Estimates for ideal, clean interfaces

estimated r2SCAN+rVV10 gives the LiGa(111) [Fd-3m]/YSi2(10-11) [P6/mmm] interface an ideal work of separation (W_sep) of 1.17 J/m².
estimated r2SCAN+rVV10 gives the BaNb4O6(001) [P4/mmm]/Ti2C(100) [Fd-3m] interface an ideal work of separation (W_sep) of 3.62 J/m².
estimated r2SCAN+rVV10 gives the Ti4O5(001) [I4/m]/Mo2N(001) [I4_1/amd] interface an ideal work of separation (W_sep) of 3.53 J/m².
estimated r2SCAN+rVV10 gives the Mo3Te4(10-11) [R-3]/Co(100) [Fm-3m] interface an ideal work of separation (W_sep) of 1.7 J/m².
estimated r2SCAN+rVV10 predicts that the Li2CeP2(0001) [P-3m1]/ScNbO4(010) [P2/c] interface has an ideal work of separation (W_sep) of 0.67 J/m².
estimated r2SCAN+rVV10 gives the ZrO2(100) [Pca2_1]/AgTaF6(001) [P4_2/mcm] interface an ideal work of separation (W_sep) of 0.92 J/m².
estimated r2SCAN+rVV10 gives the Mo2N(101) [I4_1/amd]/KI(100) [Fm-3m] interface (remark: this method failed a lab check: work of separation) an ideal work of separation (W_sep) of 0.49 J/m².
estimated r2SCAN+rVV10 predicts that the BaZnF4(010) [Cmc2_1]/Ca2AsI(10-14) [R-3m] interface has an ideal work of separation (W_sep) of 0.72 J/m².
estimated r2SCAN+rVV10 gives Pm-3m NdHg(111) on P63/mmc BaNiO3(10-10) (remark: this method failed a lab check: work of separation) an ideal work of separation (W_sep) of 3.27 J/m².
estimated r2SCAN+rVV10 gives the InTe(110) [Fm-3m]/Si3Ge(112) [P-4m2] [diamond structure (110)] interface (remark: this method failed a lab check: work of separation) an ideal work of separation (W_sep) of 1.39 J/m².
estimated r2SCAN+rVV10 predicts that the CsICl2(12-32) [R-3m]/Ca4P2O(101) [I4/mmm] interface has an ideal work of separation (W_sep) of 1.24 J/m².
estimated r2SCAN+rVV10 gives R-3m SrSn2As2(0001) on I-42d CuInTe2(110) (remark: this method failed a lab check: work of separation) an ideal work of separation (W_sep) of 0.33 J/m².
estimated r2SCAN+rVV10 predicts that Sc(0001) on Ti-ended Ti2SC(0001) (211 MAX structure) (remark: this method has passed no lab check, and failed one on pairs that react) has a separation work of 3.37 J/m².
estimated r2SCAN+rVV10 predicts that the Au(110) [Fm-3m]/RbHgF3(110) [Pm-3m] interface (remark: this method failed a lab check: work of separation) has an ideal work of separation (W_sep) of 0.99 J/m².
estimated r2SCAN+rVV10 gives the WN(10-10) [P-6m2]/IrGe(001) [Pnma] interface an ideal work of separation (W_sep) of 1.47 J/m².
estimated r2SCAN+rVV10 predicts that the SmRh(111) [Pm-3m]/Cu(100) [Fm-3m] interface has an ideal work of separation (W_sep) of 3.12 J/m².
estimated r2SCAN+rVV10 predicts that the AgLaOS(001) [P4/nmm]/Sr3Sn2O7(100) [Cmcm] interface has an ideal work of separation (W_sep) of 1.31 J/m².
estimated r2SCAN+rVV10 predicts that the HfIr3(111) [Pm-3m]/Hf3Al3C5(0001) [P6_3/mmc] interface has an ideal work of separation (W_sep) of 4.37 J/m².
estimated r2SCAN+rVV10 gives the Ti2GaC(0001) [P6_3/mmc]/ZrAl3(001) [I4/mmm] interface an ideal work of separation (W_sep) of 4.01 J/m².
estimated r2SCAN+rVV10 gives CoAl(110) deposited on WO3(−101) (monoclinic tungsten trioxide type) (remark: this method failed a lab check: a work of adhesion's change between two substrates) a separation work of 1.13 J/m².
estimated r2SCAN+rVV10 gives the ZrTe3(001) [P2_1/m]/MgBe2N2(0001) [P-3m1] interface (remark: this method failed a lab check: work of separation) an ideal work of separation (W_sep) of 0.33 J/m².
estimated r2SCAN+rVV10 gives P41212 SiO2(001) on R-3 BaSnF6(01-12) an ideal work of separation (W_sep) of 2.15 J/m².
estimated r2SCAN+rVV10 gives the LaGa2(10-12) [P6/mmm]/NbO(100) [Pm-3m] interface an ideal work of separation (W_sep) of 2.62 J/m².
estimated r2SCAN+rVV10 predicts that the LuRh2(110) [Fd-3m]/YZn(100) [Pm-3m] interface has an ideal work of separation (W_sep) of 4.08 J/m².